Estimates, from a fitted model

For each compound: ML-estimated total thermal conductivity [W/(m K)]; ML-estimated coefficient of linear thermal expansion [10⁻⁶ K⁻¹]; ML-estimated volume per atom [Å³/atom]; ML-estimated hardness H [HV]; ML-estimated melting point [kelvins]
P1.2ZnGeAs0.8 = 10.7 7.0 21 971 1100
Cu3SeTaTe3 = 2.45 11.6 25 299 1300
BaS5Pt2 = 2.84 11.3 22 295 1300
F10Na2NdTl5 = 0.56 29.8 18.6 141 790
CuGa = 69 17.9 14.1 373 760
Ag0.1Na0.9Br = 0.95 40.1 27 25.6 790
I6K3Tb = 0.60 35.1 44 47.9 900
GaORb = 2.07 23.2 22 268 970